Surrogate-model predictions for real and hypothetical materials (not first-principles results)

[ML-hybrid DFT (HSE06)] CS₄Zr (P-1, triclinic): estimated bandgap = 2.0 eV